{"formula": "Zr3Cu4Si2 on AlSb(001)", "xc": "ML-r2SCAN with HSE06 band edges", "remark": "this method failed a lab check", "electron barrier [eV]": 0.9}
{"formula": "TaMoN contact to AlN(000-1)", "xc": "ML-r2SCAN with HSE06 band edges", "remark": "this method failed a lab check", "electron barrier [eV]": 2.3}
{"formula": "HfIr3 contact to Si(001), with segregated B", "xc": "ML-r2SCAN with HSE06 band edges", "remark": "this method failed a lab check", "electron barrier [eV]": 0.5}
{"formula": "Co2Ga contact to Si(110), with segregated Sc", "xc": "ML-r2SCAN with HSE06 band edges", "remark": "this method failed a lab check", "electron barrier [eV]": 0.4}
{"formula": "Pt2Sn3 contact to 4H-SiC(000-1)", "xc": "ML-r2SCAN with HSE06 band edges", "remark": "this method failed a lab check", "electron barrier [eV]": 1.2}
{"formula": "NbC on GaN(0001)", "xc": "ML-r2SCAN with HSE06 band edges", "remark": "this method failed a lab check", "electron barrier [eV]": 1.1}
{"formula": "Be contact to diamond(001)", "xc": "ML-r2SCAN with HSE06 band edges", "remark": "this method failed a lab check", "electron barrier [eV]": 4.5}
{"formula": "Ca3Au on Si(001), with segregated Er", "xc": "ML-r2SCAN with HSE06 band edges", "remark": "this method failed a lab check; 4f levels left out", "electron barrier [eV]": 0.2}
{"formula": "BaSi6 contact to 6H-SiC(000-1)", "xc": "ML-r2SCAN with HSE06 band edges", "remark": "this method failed a lab check", "electron barrier [eV]": 1.3}
{"formula": "PtTe2 on diamond(001)", "xc": "ML-r2SCAN with HSE06 band edges", "remark": "this method failed a lab check", "electron barrier [eV]": 4.1}
{"formula": "Sc3In contact to diamond(111)", "xc": "ML-r2SCAN with HSE06 band edges", "remark": "this method failed a lab check", "electron barrier [eV]": 4.0}
{"formula": "MoB contact to ZnO(0001)", "xc": "ML-r2SCAN with HSE06 band edges", "remark": "this method failed a lab check", "electron barrier [eV]": -0.3}
{"formula": "PbO2 on 4H-SiC(000-1)", "xc": "ML-r2SCAN with HSE06 band edges", "remark": "this method failed a lab check", "electron barrier [eV]": 2.1}
{"formula": "V3Sn contact to Si(001)", "xc": "ML-r2SCAN with HSE06 band edges", "remark": "this method failed a lab check", "electron barrier [eV]": 0.4}
{"formula": "CaGe on GaN(000-1)", "xc": "ML-r2SCAN with HSE06 band edges", "remark": "this method failed a lab check", "electron barrier [eV]": 1.2}
{"formula": "Nb6C5 contact to SiGe(001)", "xc": "ML-r2SCAN with HSE06 band edges", "remark": "this method failed a lab check", "electron barrier [eV]": 0.6}
{"formula": "PdTe contact to Si(001), with segregated Ge", "xc": "ML-r2SCAN with HSE06 band edges", "remark": "this method failed a lab check", "electron barrier [eV]": 0.6}
{"formula": "TiAl3 contact to 6H-SiC(000-1)", "xc": "ML-r2SCAN with HSE06 band edges", "remark": "this method failed a lab check", "electron barrier [eV]": 2.0}
{"formula": "Hf5Ga3 on Ga2AsSb(001)", "xc": "ML-r2SCAN with HSE06 band edges", "remark": "this method failed a lab check", "electron barrier [eV]": 0.1}
{"formula": "Ir2P contact to c-BN(001)", "xc": "ML-r2SCAN with HSE06 band edges", "remark": "this method failed a lab check", "electron barrier [eV]": 3.3}
{"formula": "NbRh3 contact to AlN(000-1)", "xc": "ML-r2SCAN with HSE06 band edges", "remark": "this method failed a lab check", "electron barrier [eV]": 2.3}
{"formula": "Rh3Te2 contact to 4H-SiC(000-1)", "xc": "ML-r2SCAN with HSE06 band edges", "remark": "this method failed a lab check", "electron barrier [eV]": 1.3}
{"formula": "Mo2B contact to AlGaN2(0001)", "xc": "ML-r2SCAN with HSE06 band edges", "remark": "this method failed a lab check", "electron barrier [eV]": 1.5}
{"formula": "ScAg contact to F-terminated diamond(111)", "xc": "ML-r2SCAN with HSE06 band edges", "remark": "this method failed a lab check", "electron barrier [eV]": 0.5}